Machine-learning estimates, not calculations

| crystal | method | remark | work of separation [J/m²] |
|---|---|---|---|
| Pt(111) on top of Al-terminated Ti2AlC(0001) (211 MAX type) | ML-estimated r2SCAN+rVV10 | this method has passed no lab check, and failed one on pairs that react | 4.92 |
| Pm-3m SrTl(111) on P63/mmc Zr(10-11) | ML-estimated r2SCAN+rVV10 | - | 2.05 |
| BaMg2Sb2(10-11) (P-3m1) covered by HfO2(111) (Fm-3m) | ML-estimated r2SCAN+rVV10 | - | 0.69 |
| Al(001) on top of Mo-terminated SrMoO3(001) (cubic perovskite type) | ML-estimated r2SCAN+rVV10 | this method has passed no lab check, and failed one on pairs that react | 2 |
| BeTe(111)A (F-43m) covered by Co2MnAl(111) (Fm-3m) | ML-estimated r2SCAN+rVV10 | this method failed a lab check: work of separation | 2.37 |
| YCo5(11-21) (P6/mmm) covered by TiAlN2(110) (P4/mmm) [rock salt (100)] | ML-estimated r2SCAN+rVV10 | - | 2.46 |
| P6/mmm YCu5(10-10) on P4/mmm BaNb4O6(001) | ML-estimated r2SCAN+rVV10 | - | 2.12 |
| Cmce CoGe2(111) on I4mm BaSrTi2O6(110) [perovskite (100)] | ML-estimated r2SCAN+rVV10 | this method failed a lab check: work of separation | 1.4 |
| Ti5Se4(110) (I4/m) covered by SrGa4(103) (I4/mmm) | ML-estimated r2SCAN+rVV10 | - | 0.93 |
| CdGeAs2(110) (I-42d) covered by AgInSe2(110) (I-42d) | ML-estimated r2SCAN+rVV10 | - | 1.05 |
| CaMoO4(001) (I4_1/a) covered by ZrB12(100) (Fm-3m) | ML-estimated r2SCAN+rVV10 | this method failed a lab check: work of separation | 1.51 |
| NbAs(101) (I4_1md) covered by NiAl(110) (Pm-3m) | ML-estimated r2SCAN+rVV10 | - | 2.61 |
| Ba2In2O5(100) (Ima2) covered by Hf(10-11) (P6_3/mmc) | ML-estimated r2SCAN+rVV10 | this method failed a lab check: work of separation | 4.35 |
| Im-3m Cr(100) on Fm-3m DyH2(110) | ML-estimated r2SCAN+rVV10 | - | 1.91 |
| Au(001) on top of Al-terminated AlB2(0001) (aluminium diboride type) | ML-estimated r2SCAN+rVV10 | this method has passed no lab check, and failed one on pairs that react | 3.1 |
| RbAlF4(100) (P4/mbm) covered by AlN(10-10) (P6_3mc) | ML-estimated r2SCAN+rVV10 | - | 1.2 |
| SrMg2As2(0001) (P-3m1) covered by BaF2(111) (Fm-3m) | ML-estimated r2SCAN+rVV10 | - | 1.24 |
| CaMg2Sb2(0001) (P-3m1) covered by HfIr3(111) (Pm-3m) | ML-estimated r2SCAN+rVV10 | this method failed a lab check: work of separation | 1.97 |
| AlP(110) (F-43m) covered by SrRuO3(010) (Pnma) | ML-estimated r2SCAN+rVV10 | this method failed a lab check: work of separation | 1.72 |
| Pnnm PtGe2(101) on Fm-3m Rh(110) | ML-estimated r2SCAN+rVV10 | - | 3.64 |
| LiO(10-12) (P6_3/mmc) covered by ScPdSb(110) (F-43m) | ML-estimated r2SCAN+rVV10 | - | 3.64 |
| Fm-3m YH2(110) on P4/mmm MnPt(110) | ML-estimated r2SCAN+rVV10 | - | 2.38 |
| BaSe(100) (Fm-3m) covered by Ti2N(111) (P4_2/mnm) | ML-estimated r2SCAN+rVV10 | this method failed a lab check: work of separation | 1.17 |
| SiO2(10-10) (P3_221) covered by YMg(111) (Pm-3m) | ML-estimated r2SCAN+rVV10 | this method failed a lab check: work of separation | 3.31 |
| Fm-3m Al(110) on Fm-3m ZrO2(110) | ML-estimated r2SCAN+rVV10 | this method failed a lab check: work of separation | 1.41 |
| CaMg2Bi2(10-11) (P-3m1) covered by V6Si5(110) (Ibam) | ML-estimated r2SCAN+rVV10 | this method failed a lab check: work of separation | 1.36 |
| Mo2C(111) (Pbcn) covered by CoPt(100) (P4/mmm) | ML-estimated r2SCAN+rVV10 | - | 4.23 |
| ZnIn2Te4(100) (I-4) covered by Fe(100) (Im-3m) | ML-estimated r2SCAN+rVV10 | this method failed a lab check: work of separation | 1.3 |
| RbAgO(101) (I4/mmm) covered by Mo(110) (Im-3m) | ML-estimated r2SCAN+rVV10 | this method failed a lab check: work of separation | 0.49 |
| Na(110) on top of Na2O(111) (antifluorite type) | ML-estimated r2SCAN+rVV10 | this method failed a lab check: a work of adhesion's change between two substrates | 0.28 |
| GdTaO4(010) (P2/c) covered by BiF3(101) (Pnma) | ML-estimated r2SCAN+rVV10 | - | 1.04 |
| AgCuS(010) (Cmcm) covered by CoAl2O4(100) (Fd-3m) | ML-estimated r2SCAN+rVV10 | - | 1.48 |